Estimated by a model fitted to DFT

## hexagonal gallium nitride, Ga_N-P_Ga complex
ML-estimated hybrid DFT (HSE06) results
binding energy for Ga_N[2-] + P_Ga[2+] ⇌ (Ga_N–P_Ga)[0] (positive = bound): 3.5 eV

## wurtzite aluminum nitride (space group P63mc, No. 186), Be_Al-Sn_Al complex
ML-hybrid DFT (HSE06) results
binding energy for neutral pair from neutral constituents (positive = bound): 4.39 eV